Estimates, from a fitted model

For each compound: ML-estimated volume modulus [GPa]; ML-estimated formation enthalpy [eV/atom]; ML-estimated thermal expansion coefficient [10⁻⁶/K]; ML-estimated Debye temperature [K]
TiHO is 159 -1.83 12.2 659
Ga0.6499Al0.0201Se2 is 23.9 -0.50 15.7 195
Ti3In0.22Al0.88C1.8 is 157 -0.81 8.9 693
Mg2.97Ag0.03Sb2 is 38.6 -0.48 22.1 226
Y0.42Ga0.58PO4 is 112 -2.85 6.6 550
Pt5As2 is 207 -0.27 10.9 202
SrMg(SiO3)2 is 104 -3.33 9.8 592
VZn3S5 is 48.4 -0.93 9.7 299
Sc0.18Zr0.1F3.82 is 9.2 -1.21 30.0 198
Zn2InSbO6 is 174 -1.81 8.3 455
Tl6SeF4 is 25.3 -1.37 28.9 123
Mo3B2 is 306 -0.42 6.8 604
CaIn5Rh is 67 -0.45 16.6 233
Mg0.96Mn0.04O2H2 is 41.3 -1.89 14.7 570
PrFePd4 is 138 -0.54 12.5 261
Sr2Ca8Al6Zn3Se22 is 43.7 -1.63 13.0 248